* junction between β-AlGa0.5In0.5O3 and β-Ga1.25Al0.75O3, strained to β-Al0.25Ga1.75O3 (001): an ML model of a dielectric-dependent hybrid+SOC (remark: this method failed a lab check) conduction band discontinuity ΔEc (positive if higher in the second layer) 0.53 eV
* K0.5Ag0.5NbO3/PbTiO3 on KTaO3(001): an ML model of a dielectric-dependent hybrid+SOC (remark: this method failed a lab check) conduction band discontinuity ΔEc (positive if higher in the second layer) 0.41 eV
* junction between β-Ga2O3 and β-Al1.25In0.5Ga0.25O3, strained to β-Al1.5In0.25Ga0.25O3 (−201): an ML model of a dielectric-dependent hybrid+SOC (remark: this method failed a lab check) conduction band discontinuity ΔEc (positive if higher in the second layer) 0.59 eV
* junction between KNbO3 and AgTaO3, strained to SrTi0.75Ge0.25O3 (001): an ML model of a dielectric-dependent hybrid+SOC (remark: this method failed a lab check) conduction band discontinuity ΔEc (positive if higher in the second layer) 0.90 eV
* BaZrO3/Sr0.5Pb0.5HfO3 on KTa0.5Nb0.5O3(001): an ML model of a dielectric-dependent hybrid+SOC (remark: this method failed a lab check) conduction band discontinuity ΔEc (positive if higher in the second layer) -0.23 eV
* YScO3/BiGa0.5Y0.5O3 on Ba0.5Sr0.5Sn0.25Ti0.75O3(001): an ML model of a dielectric-dependent hybrid+SOC (remark: this method failed a lab check) conduction band discontinuity ΔEc (positive if higher in the second layer) -2.14 eV
* LaInO3/PbZr0.25Ti0.75O3 on Sr0.5Pb0.5HfO3(001): an ML model of a dielectric-dependent hybrid+SOC (remark: this method failed a lab check) conduction band discontinuity ΔEc (positive if higher in the second layer) -1.59 eV
* β-Al0.25In0.25Ga1.5O3/β-Al1.5In0.5O3 on β-Al1.5In0.25Ga0.25O3(010): an ML model of a dielectric-dependent hybrid+SOC (remark: this method failed a lab check) conduction band discontinuity ΔEc (positive if higher in the second layer) 0.83 eV